Machine-learning estimates, not calculations

{"formula": "WSe₂(0001) (P6₃/mmc) covered by LaB₆(111) (Pm3̄m)", "xc": "ML-r2SCAN+rVV10", "remark": "this method failed a lab check: work of separation", "work of interfacial separation [J/m^2]": 0.44}
{"formula": "Ir₃Si(001) (I4/mcm) covered by TbMg(100) (Pm3̄m)", "xc": "ML-r2SCAN+rVV10", "work of interfacial separation [J/m^2]": 4.73}
{"formula": "BaSe(100) (Fm3̄m) covered by Co₂MnAl(100) (Fm3̄m)", "xc": "ML-r2SCAN+rVV10", "remark": "this method failed a lab check: work of separation", "work of interfacial separation [J/m^2]": 1.11}
{"formula": "Sr₃V₂O₈(0001) (R3̄m) covered by Au(100) (Fm3̄m)", "xc": "ML-r2SCAN+rVV10", "remark": "this method failed a lab check: work of separation", "work of interfacial separation [J/m^2]": 0.58}
{"formula": "Y₆WO₁₂(011̄2) (R3̄) covered by SnO₂(110) (P4₂/mnm)", "xc": "ML-r2SCAN+rVV10", "work of interfacial separation [J/m^2]": 1.42}
{"formula": "YSi₂(101̄1) (P6/mmm) covered by SrHg(110) (Pm3̄m)", "xc": "ML-r2SCAN+rVV10", "work of interfacial separation [J/m^2]": 1.41}
{"formula": "Sr₂NI(0001) (R3̄m) covered by Ag₂BaSnS₄(100) (I222)", "xc": "ML-r2SCAN+rVV10", "work of interfacial separation [J/m^2]": 0.76}
{"formula": "Y(0001)/fluorite-type PbF₂(111) interface", "xc": "ML-r2SCAN+rVV10", "remark": "this method failed a lab check: a work of adhesion's change between two substrates", "work of separation (WoS) [J/m^2]": 2.69}
{"formula": "Cu₃Au(111)/rutile-type OsO₂(110) interface", "xc": "ML-r2SCAN+rVV10", "remark": "this method has passed no lab check, and failed one on pairs that react", "work of separation (WoS) [J/m^2]": 1.71}
{"formula": "Sr₂Si(100) (Pnma) covered by Ba₂HfS₄(001) (I4/mmm)", "xc": "ML-r2SCAN+rVV10", "work of interfacial separation [J/m^2]": 0.93}
{"formula": "FeNi₃(111) (Pm3̄m) covered by YAg(110) (Pm3̄m)", "xc": "ML-r2SCAN+rVV10", "work of interfacial separation [J/m^2]": 3.38}
{"formula": "Fm-3m Li2Te(111) on Pnma La2TiO5(001)", "xc": "ML-r2SCAN+rVV10", "work of interfacial separation [J/m^2]": 1.05}
{"formula": "Fm-3m Ca(111) on P-6m2 ZrTe(10-10)", "xc": "ML-r2SCAN+rVV10", "work of interfacial separation [J/m^2]": 1.33}
{"formula": "TiN(001)/orthorhombic perovskite-type LaScO₃(010) interface", "xc": "ML-r2SCAN+rVV10", "remark": "this method failed a lab check: a work of adhesion's change between two substrates", "work of separation (WoS) [J/m^2]": 1.59}
{"formula": "P41212 Ti5Si4(001) on Fm-3m K2SnCl6(100)", "xc": "ML-r2SCAN+rVV10", "remark": "this method failed a lab check: work of separation", "work of interfacial separation [J/m^2]": 1.24}
{"formula": "Zr₅Si₃(101̄0) (P6₃/mcm) covered by Li(110) (Im3̄m)", "xc": "ML-r2SCAN+rVV10", "work of interfacial separation [J/m^2]": 1.99}